According to ML-r2SCAN+U, La6V2ZnO15 (I4/mmm) has a largest spin moment within a sphere of 0.8 μB.

According to ML-r²SCAN, AlCr₆V₂ (#12) has a largest spin moment within a sphere of 2.5 μB.

At the ML-r²SCAN level, V4InGaN2 (P-6m2) shows a largest spin moment within a sphere of 1.0 μB.

At the ML-r2SCAN+U level, BaSr3Y2V2O12 (P1) shows a largest spin moment within a sphere of 0.9 μB.

At the ML-r²SCAN level, Ni₄Mg₁₀EuGe₂ (#198) shows a largest spin moment within a sphere of 6.8 μB.

According to ML-r²SCAN, Fe₉Ga₁₂Si₄ (#51) has a largest spin moment within a sphere of 2.3 μB.

According to ML-r²SCAN, Mn₄Sr₃Si₇ (#44) has a largest spin moment within a sphere of 3.4 μB.

According to ML-r²SCAN, NiV₃Ta₄ (#47) has a largest spin moment within a sphere of 0.9 μB.

At the ML-r²SCAN level, CoAlBi4Se8 (F-43m) shows a largest spin moment within a sphere of 2.1 μB.

According to ML-r²SCAN, Ca6CoRu5 (C2/m) has a largest spin moment within a sphere of 1.9 μB.

According to ML-r²SCAN, Cu₅Ni₄Co (#12) has a largest spin moment within a sphere of 2.1 μB.

At the ML-r²SCAN level, AlCu₅Ni₂ (#55) shows a largest spin moment within a sphere of 0.3 μB.

At the ML-r2SCAN+U level, Fe₂Li₄K₂O₅ (#136) shows a largest spin moment within a sphere of 3.3 μB.

According to ML-r²SCAN, MoBiCaNaO₆ (#33) has a largest spin moment within a sphere of 0.5 μB.

At the ML-r²SCAN level, V₂NbGe₄ (#139) shows a largest spin moment within a sphere of 0.9 μB.

According to ML-r2SCAN+U, HfNiF₆ (#225) has a largest spin moment within a sphere of 1.8 μB.

According to ML-r2SCAN+U, IrMn₂S₆ (#136) has a largest spin moment within a sphere of 3.1 μB.

At the ML-r²SCAN level, Nb2Fe3Tl (P63/mmc) shows a largest spin moment within a sphere of 2.6 μB.

According to ML-r²SCAN, Sn₂V₃Nb₂Mg₉La₃ (#99) has a largest spin moment within a sphere of 1.9 μB.

At the ML-r²SCAN level, Ni₄SrP₂ (#65) shows a largest spin moment within a sphere of 0.4 μB.

At the ML-r2SCAN+U level, Al₈CoZn₃O₁₆ (#115) shows a largest spin moment within a sphere of 2.5 μB.

According to ML-r2SCAN+U, SnMnAc₂O₆ (#12) has a largest spin moment within a sphere of 4.3 μB.

According to ML-r²SCAN, Y3Co2Ge7 (Cmmm) has a largest spin moment within a sphere of 0.5 μB.

At the ML-r2SCAN+U level, FeMgAs₄O₁₂ (#15) shows a largest spin moment within a sphere of 3.4 μB.